crystal, method, remark, electron barrier [eV]
a-Pr₂Ge₂O₇/GaN insulator-semiconductor interface, ML-r2SCAN with hybrid band edges, a learned potential made the glass; this method failed a lab check; 4f levels left out, 1.45
a-Hf₀.₈B₀.₂O₁.₉/1L MoSe₂ insulator-semiconductor interface, ML-r2SCAN with hybrid band edges, a learned potential made the glass; this method failed a lab check, 1.92
a-Hf₀.₉Sn₀.₁O₂/GaN insulator-semiconductor interface, ML-r2SCAN with hybrid band edges, a learned potential made the glass; this method failed a lab check, 1.29
a-BTmO₃/1L WS₂ insulator-semiconductor interface, ML-r2SCAN with hybrid band edges, a learned potential made the glass; this method failed a lab check; 4f levels left out, 2.78